Rough figures, taken from calculations and perturbed at random

α-aluminium oxide, vacancy–lanthanum defect pair (V_Al–La_Al) by approximate HSE06 (remark: La_Al–v_Al(0) can rearrange into a lower defect; the host may rearrange around La_Al–v_Al(0); La_Al–v_Al can rearrange into a lower defect; v_Al can rearrange into a lower defect) -> binding energy (positive if they attract) (La_Al(0) + v_Al(0) → La_Al–v_Al(0)) 2.46 eV
AlN (aluminum nitride), zirconium–titanium defect pair (Zr_Al–Ti_Al) by approximate HSE06 -> transition level below conduction band (+1/0) 1.7 eV